{"formula": "TiN (100) [Fm-3m]/InGaAs2 (100) [P-4m2] [zincblende (110)] interface", "xc": "ML-r2SCAN+rVV10", "remark": "this method failed a lab check", "ideal work of separation (W_sep) [J/m²]": 0.81}
{"formula": "ZrSi (010) [Cmcm]/Li3As (0001) [P63/mmc] interface", "xc": "ML-r2SCAN+rVV10", "remark": "this method failed a lab check", "ideal work of separation (W_sep) [J/m²]": 0.89}
{"formula": "Fe (100) [Im-3m]/PbS (100) [Fm-3m] interface", "xc": "ML-r2SCAN+rVV10", "remark": "this method failed a lab check", "ideal work of separation (W_sep) [J/m²]": 1.83}
{"formula": "LaTaO4 (100) [P21/c]/SrS2 (112) [I4/mcm] interface", "xc": "ML-r2SCAN+rVV10", "remark": "this method failed a lab check", "ideal work of separation (W_sep) [J/m²]": 0.99}
{"formula": "BaMoO3 (100) [Pm-3m]/CdS (10-10) [P63mc] interface", "xc": "ML-r2SCAN+rVV10", "remark": "this method failed a lab check", "ideal work of separation (W_sep) [J/m²]": 0.89}
{"formula": "Fm-3m Rh(110) on Cmcm La3TaO7(001)", "xc": "ML-r2SCAN+rVV10", "remark": "this method failed a lab check", "ideal work of separation (W_sep) [J/m²]": 1.93}
{"formula": "Si3Ge (112) [P-4m2] [diamond structure (110)]/BiNbO4 (010) [Pnna] interface", "xc": "ML-r2SCAN+rVV10", "remark": "this method failed a lab check", "ideal work of separation (W_sep) [J/m²]": 1.33}
{"formula": "NaLuS2 (10-14) [R-3m]/BaO (100) [Fm-3m] interface", "xc": "ML-r2SCAN+rVV10", "remark": "this method failed a lab check", "ideal work of separation (W_sep) [J/m²]": 1.19}